Machine-learning estimates, not calculations

| formula | case | functional | binding energy (positive if they attract) (v_Hf(-2) + v_Hf(-2) → v_Hf–v_Hf(-4)) [eV] |
|---|---|---|---|
| m-hafnia | hafnium divacancy (Va(Hf)–Va(Hf)) | ML-HSE06 | 1.39 |